Estimates, from a fitted model

# ML-estimated band gap [eV]; ML-estimated dielectric constant; ML-estimated highest zone-centre phonon frequency [cm⁻¹]
Rb3Lu2Br9 | 5.27 7.5 201
CdTe₀.₂₄S₀.₇₆ | 1.84 9.5 289
BaPd(BrO₃)₄ | 2.25 6.5 878
DyTa₀.₀₁Nb₀.₉₉O₄ (C2/c, monoclinic) | 4.84 18.4 819
Ba₀.₉₆Mn₀.₀₄TmZn₄O₇ | 3.32 12.4 672
Gd₃MoO₆F₃ | 3.45 17.3 871
La₄AsBrO₈ | 4.49 14.8 778
Sr₂Mg(GaO₃)₂ | 4.95 11.9 743
sodium erbium fluoride | 10.85 7.0 434
In₀.₇₃Ga₀.₂₇As | 0.56 14.7 244
Na₁.₈₈Pt₀.₁₂AgSb (Cmcm, orthorhombic) | 0.86 16.6 215
K₀.₆Cs₁.₄In₂Cl₆ (I4/m, tetragonal) | 3.15 9.6 299
K₀.₉₂Rb₀.₀₈F | 10.28 5.6 220
SrNb₂Sb₂Se₁₁ | 0.97 34.1 290
Y₂.₁Ga₀.₉Si₀.₀₀₀₃P₃ (P6₃mc, hexagonal) | 1.19 18.7 354
Gd₂S₂Se | 2.64 16.0 283